A fitted model's guesses for real and hypothetical materials:

Compound	Space group	Case	Functional	Remark	Result
Sr2CoSbO6	P21/m	-	ML-r2SCAN+U	-	modulus of elasticity in shear 75 GPa
Ta(110) on BaF$_{2}$(111) (fluorite type)	-	-	ML-r2SCAN+rVV10 with HSE06 band edges	-	electron barrier height 2.36 eV
K₂ZnSiO₄	Pca2₁, #29	-	ML-DFT-r2SCAN	without LO-TO splitting	highest Γ-point phonon frequency 981 1/cm
boron trifluoride	#2	(1-14) facet	ML-DFT-r2SCAN	-	surface formation energy 0.15 J m⁻²
CsRbGeO2Se	C2/m	-	ML-r2SCAN+rVV10	-	effective hole mass 4.1 mₑ
Sr₂ZnBiP	P2₁/m	point defect Li_Zn, under the most favorable growth conditions for the defect	ML-r2SCAN+rVV10 with HSE06 band edges	further charges may be stable	formation energy ΔE$_{f}$ with the Fermi level at the center of the bandgap 0.40 eV
Ag$_{24}$Sb$_{7}$CS$_{32}$	#8	(010) facet	ML-DFT-r2SCAN	-	surface formation energy 0.25 J m⁻²
Sc$_{2}$CaBaF$_{10}$	#139	T/K = 300	ML-DFT-r2SCAN	-	lattice contribution to thermal conductivity in the isotopically pure limit 2.33 W/(m K)
RbAcCr2O8	P-1	interstitial O	ML-r2SCAN with HSE06 band edges	further charges may be stable	E(+/0) - E$_{VBM}$ 1.59 eV
NaLiSn2Te3	P63mc	-	ML-DFT-r2SCAN	-	effective hole mass 0.55 mₑ
MgIn on top of Si(111), with segregated Mg	-	-	ML-DFT-r2SCAN	-	γ$_{int}$ 0.51 J m⁻²
stannite ZnAg$_{2}$GeSe$_{4}$	-	(001) facet	ML-r2SCAN+rVV10	-	ionization potential 5.03 eV
C20H14F4N6O6	P-1	-	ML-r2SCAN+rVV10	-	effective hole mass 8.9 mₑ
non-crystalline Nb-N (35 at.% N, balance Nb)	-	-	ML-DFT-r2SCAN	a learned potential made the glass; the modulus is about 15% above a fully relaxed glass's	Young's modulus E 210 GPa
InP/a-B$_{2}$Si$_{2}$O$_{7}$ interface	-	-	ML-r2SCAN with hybrid band edges	a learned potential made the glass; this method failed a lab check	barrier height for electrons going from the semiconductor to the insulator 4.85 eV
amorphous Ta43Al32Si14La11 oxide	-	-	ML-DFT-HSE06	a learned potential made the glass	estimated band gap (tail states included) 5.04 eV